crystal, theory, electron barrier [eV]
ZrO2-ended BaZrO3(001) with a Pt(111) overlayer, ML-r2SCAN+rVV10 with HSE06 band edges, 2.50
CdF2(110) with a Rh(001) overlayer, ML-r2SCAN+rVV10 with HSE06 band edges, 0.87
SrHfO3(001) with a CuPd(110) overlayer, ML-r2SCAN+rVV10 with HSE06 band edges, 2.55
β-gallia-structured Al2O3(100) with a Cu3Au(111) overlayer, ML-r2SCAN+rVV10 with HSE06 band edges, 3.03
BaF2(111) with a CoAl(110) overlayer, ML-r2SCAN+rVV10 with HSE06 band edges, 3.04
InTaO4(−111) with a W(110) overlayer, ML-r2SCAN+rVV10 with HSE06 band edges, 1.62
Ru(0001) on SrMoO4(001) (scheelite structure), ML-r2SCAN+rVV10 with HSE06 band edges, 1.05
Li2O(111) with a NiAl(110) overlayer, ML-r2SCAN+rVV10 with HSE06 band edges, 5.34